Machine-learning estimates, not calculations

ML-predicted HSE06 predicts that an interstitial Cu atom and substitutional Ti on the Hf site on neighbouring sites in monoclinic HfO2 (P21/c) has a binding energy at E_F = the host's own trapped hole's level of 0.32 eV.